# Machine-learning estimates for materials that may not exist

We ran ML-r²SCAN on Mo₇Ni₂NbMn₁₄ (space group P1) and found that its states at Fermi level is 0.72 per eV per atom.